Q: What does ML-r²SCAN give for the (001) Y3TiAlFe5C8 surface in Cmm2, No. 35?
A: The mean of the two principal surface stresses (tension positive) is 0.6 N/m.